Estimated by a model fitted to DFT

According to estimated DFT-HSE06, a defect pair of Cu at an interstitial site and a Mg dopant on a Si site in quartz (SiO2) (space group P3_221) (remark: shallow levels aren't counted) has a donor level (+/0) above Ev of 2.43 eV.

According to ML-estimated DFT-HSE06, a defect pair of a Mg dopant on an Al site and an In dopant on an Al site in corundum (Al2O3) (remark: shallow levels aren't counted) has a transition level (-/3-) above Ev of 8.1 eV.

At the ML-estimated DFT-HSE06 level, a defect pair of Ni at an interstitial site and F at an interstitial site in monoclinic HfO2 shows a complex binding energy (neutral pair from neutral constituents, energy released on pairing) of 2.64 eV.

According to ML-DFT-r2SCAN, Cl_i migration in rock-salt MgO (space group Fm-3m) (q=-1) has a migration barrier of 1.47 eV.

At the ML-predicted DFT-HSE06 level, a defect pair of O at an interstitial site and a La dopant on a Ga site in CuAu-type In0.5Ga0.5As (ordered mixed crystal) shows a complex binding energy (La_Ga^× + O_i^× ⇌ (La_Ga-O_i)^×, energy released on pairing) of 0.26 eV.

According to ML-predicted DFT-HSE06, Mo on Zr's site next to interstitial Cr in monoclinic ZrO2 (space group P21/c) has a complex binding energy (neutral pair from neutral constituents, energy released on pairing) of 0.66 eV.

According to ML-estimated DFT-HSE06, a defect pair of a Si dopant on a S site and an Al dopant on a Mo site in 2H-MoS2 (remark: shallow levels aren't counted) has an acceptor level (0/-) above Ev of 0.26 eV.

At the ML-predicted DFT-HSE06 level, a defect pair of a Ni dopant on a Ga site and a B dopant on a Ga site in zinc-blende GaAs (space group F-43m) shows a complex binding energy (Fermi level at the conduction band minimum, energy released on pairing) of -0.02 eV.

According to ML-estimated DFT-HSE06, a defect pair of a Sc dopant on an Al site and a P dopant on a N site in w-AlN (remark: shallow levels aren't counted) has a donor level (+/0) above Ev of 1.16 eV.

At the ML-estimated DFT-HSE06 level, Pt_i migration in bixbyite In2O3 (space group Ia-3) (q=+4) shows a migration barrier of 1.73 eV.

At the ML-estimated DFT-HSE06 level, a defect pair of a Ti dopant on a Cu site and a P dopant on an O site in cuprite (Cu2O) shows a complex binding energy (neutral pair from neutral constituents, energy released on pairing) of 2.16 eV.

According to ML-predicted DFT-HSE06, N on O's site next to P on Zr's site in HfZrO4 (space group Pc) (an ordered alloy) has a complex binding energy (N_O^••• + P_Zr^• ⇌ (N_O-P_Zr)^••••, energy released on pairing) of 1.58 eV.

At the ML-predicted DFT-HSE06 level, migration of the Mo_Sn–V_Sn pair in rutile SnO2 (space group P4_2/mnm) (q=-2) shows a migration barrier of 3.62 eV.

At the ML-estimated DFT-HSE06 level, a defect pair of a Sn dopant on an Al site and a Ga dopant on an Al site in rhombohedral LaAlO3 shows a complex binding energy (Ga_Al^× + Sn_Al^• ⇌ (Ga_Al-Sn_Al)^•, energy released on pairing) of 0.04 eV.

At the ML-DFT-HSE06 level, C on Si's site next to In on Si's site in beta-Si3N4 (space group P63/m) (remark: shallow levels aren't counted) shows a donor level (+/0) above Ev of 0.17 eV.

At the ML-estimated DFT-HSE06 level, a defect pair of an O self-interstitial and an O antisite on the Ga site in β-Ga2O3 shows a complex binding energy (O_Ga^× + O_i^× ⇌ (O_Ga-O_i)^×, energy released on pairing) of 2.04 eV.

According to surrogate DFT-HSE06, P on Ga's site next to a vacancy of N in wurtzite GaN (space group P63mc) (remark: shallow levels aren't counted) has a donor level (+/0) above Ev of 2.97 eV.

At the ML-DFT-HSE06 level, a defect pair of Cl at an interstitial site and an Al dopant on a Ge site in tetragonal GeO2 shows a complex binding energy (Al_Ge′ + Cl_i′ ⇌ (Al_Ge-Cl_i)′′, energy released on pairing) of 0.12 eV.

At the ML-estimated DFT-HSE06 level, a defect pair of Cu at an interstitial site and substitutional Ge in diamond (C) shows a complex binding energy (neutral pair from neutral constituents, energy released on pairing) of 0.1 eV.

According to estimated DFT-HSE06, a defect pair of a P dopant on a La site and a Cl dopant on an O site in hexagonal La2O3 (remark: shallow levels aren't counted) has a transition level (+/-) above Ev of 4.14 eV.

According to ML-estimated DFT-r2SCAN, migration of the Sc_Si–V_Si pair in 4H-SiC (space group P6_3mc) (q=-1) has a migration barrier of 4.34 eV.

According to ML-predicted DFT-HSE06, interstitial C next to interstitial Si in diamond cubic Si (space group Fd-3m) has a complex binding energy (C_i^× + Si_i^• ⇌ (C_i-Si_i)^•, energy released on pairing) of 3.22 eV.

According to ML-estimated DFT-HSE06, a defect pair of an Y dopant on a Ga site and an Al dopant on a Ga site in InGaZnO4 (space group P2/m) (ordered mixed crystal) has a complex binding energy (Al_Ga^× + Y_Ga^× ⇌ (Al_Ga-Y_Ga)^×, energy released on pairing) of 0.06 eV.

At the ML-estimated DFT-HSE06 level, C on O's site next to Sr on Ti's site in anatase TiO2 (space group I41/amd) shows a complex binding energy (C_O^•••• + Sr_Ti′′ ⇌ (C_O-Sr_Ti)^••, energy released on pairing) of 1.12 eV.